Surrogate-model predictions

m-HfO2, complex of Mo replacing a Hf atom and Zr replacing a Hf atom
functional: surrogate HSE06
remark: shallow levels aren't counted
charge transition level (+1/0) below the conduction band minimum: 2.46 eV

SiGe, ordered as zinc blende (the real alloy is random), F atom occupying a Si site next to a P_Ge substitution
functional: ML-predicted HSE06
remark: shallow levels aren't counted
transition level below conduction band (-1/-2): 0.01 eV

B4 ZnO, Be on Zn's site next to S on O's site
functional: estimated HSE06
remark: shallow levels aren't counted
transition level below conduction band (+1/0): 2.16 eV